Machine-learning estimates, not calculations

B13C2(0001) (R-3m)/LaRhO3(110) (Pnma) | ML-predicted r²SCAN+rVV10 (remark: this method failed a lab check: work of separation) | W_sep: 4.4 J m-2
Mo(100) (Im-3m)/CoSn2(110) (I4/mcm) | ML-predicted r²SCAN+rVV10 | W_sep: 3.8 J m-2
Pm-3m ZrRu(100) on Fm-3m Fe3Si(110) | ML-predicted r²SCAN+rVV10 | W_sep: 4.4 J m-2
P63/mmc Lu(0001) on Pn-3m Cu2O(110) | ML-predicted r²SCAN+rVV10 (remark: this method failed a lab check: work of separation) | W_sep: 3.3 J m-2
TiSi(110) (Pnma)/PdCu3(110) (Pm-3m) | ML-predicted r²SCAN+rVV10 | W_sep: 3.7 J m-2
interface between CuPd(110) and anti-anatase-structured Mo2N(101) | ML-predicted r²SCAN+rVV10 (remark: this method has passed no lab check, and failed one on pairs that react) | W_sep: 3.2 J m-2
Ag(001) on LaScO3(100) (orthorhombic perovskite structure) | ML-predicted r²SCAN+rVV10 (remark: this method failed a lab check: a work of adhesion's change between two substrates) | W_sep: 0.9 J m-2
ZrPtGe(001) (Pnma)/CoPt(100) (P4/mmm) | ML-predicted r²SCAN+rVV10 | W_sep: 4 J m-2
Cu3Au(100) (Pm-3m)/Sb2TeSe2(0001) (R3m) | ML-predicted r²SCAN+rVV10 (remark: this method failed a lab check: work of separation) | W_sep: 1.2 J m-2
interface between Ca(001) and rock salt-structured BaO(110) | ML-predicted r²SCAN+rVV10 (remark: this method failed a lab check: a work of adhesion's change between two substrates) | W_sep: 1 J m-2
P63/mmc Zr(10-11) on I-42d AgAlTe2(101) | ML-predicted r²SCAN+rVV10 (remark: this method failed a lab check: work of separation) | W_sep: 2.1 J m-2
Fe(111) (Im-3m)/GdTaO4(010) (P2/c) | ML-predicted r²SCAN+rVV10 (remark: this method failed a lab check: work of separation) | W_sep: 1.5 J m-2
BiInO3(110) (Pna21)/CuAlO2(01-12) (R-3m) | ML-predicted r²SCAN+rVV10 | W_sep: 0.8 J m-2
K2S(111) (Fm-3m)/AlN(10-10) (P63mc) | ML-predicted r²SCAN+rVV10 | W_sep: 0.7 J m-2
ScAl3(100) (Pm-3m)/BaMoO3(100) (Pm-3m) | ML-predicted r²SCAN+rVV10 | W_sep: 2.9 J m-2
Fd-3m Ge(110) on Pna21 CdP2(100) | ML-predicted r²SCAN+rVV10 | W_sep: 1.2 J m-2